Machine-learning estimates, not calculations

surrogate r2SCAN+rVV10 run on PrScO3(100) [Pnma] covered by KMgH3(110) [Pm-3m] finished: W_sep = 1.93 J m⁻²
surrogate r2SCAN+rVV10 run on TiW(111) [Fd-3m] [bcc (111)] covered by Pd13Te3(111) [Fd-3m] finished: W_sep = 5.65 J m⁻²